According to ML-r2SCAN+rVV10, orthorhombic cuprous fluoride (Pnma, orthorhombic) has an interband contribution to ε2 at 0.5 eV of 1.2.
At the ML-DFT-r2SCAN level, orthorhombic Ba6NiAu5 (Immm, orthorhombic) shows an interband contribution to ε2 at 0.5 eV of 13.